Learned estimates of DFT results for real and hypothetical materials (not first-principles results):

compound	space group	case	functional	work function [eV]
cubic Ba2Sn2Ge	Fm-3m, cubic	(111) surface	ML-r2SCAN	2.71